Properties predicted by machine learning (not first-principles results).

| compound | symmetry | method | clamped-ion dielectric permittivity ε(∞) |
|---|---|---|---|
| AgBi2O3F | P21/m | ML-r²SCAN+rVV10 and HSE06 | 5.2 |
| orthorhombic Mg2ZnS3 | Cmc2_1 | ML-DFT-r2SCAN | 4.2 |